Crystal	Space group	Case	Functional	Defect formation energy E$_{form}$ of a closely spaced antisite pair [eV]
Ba5AlTc2Ge2Ru6	F-43m	Al and Ge on each other's sites, charge: 0	ML-DFT-r2SCAN	0.4
TlBiP$_2$S$_6$	P2$_1$	Tl_P–P_Tl double antisite, charge: 0	ML-r2SCAN+rVV10	2.1
ZrRhSi$_3$	Cmmm	Zr_Rh–Rh_Zr double antisite, charge: 0	ML-DFT-r2SCAN	3.0
V$_5$Ge$_3$B	P6$_3$/mcm	B_Ge–Ge_B double antisite, charge: 0	ML-DFT-r2SCAN	2.9
Rb$_7$Y$_7$TlSi$_7$S$_{29}$	Pmmn	Y_Rb–Rb_Y double antisite, charge: 0	ML-r2SCAN+rVV10	2.0
ScGa$_7$Sb$_8$	F$\bar{4}$3m	Ga_Sc–Sc_Ga double antisite, charge: 0	ML-r2SCAN+rVV10	-0.1
KPtP	Pnma	Pt_K–K_Pt double antisite, charge: 0	ML-DFT-r2SCAN	3.2
Al$_5$Zn$_2$Fe$_5$Co$_{12}$	Amm2	Fe_Co–Co_Fe double antisite, charge: 0	ML-DFT-r2SCAN	0.0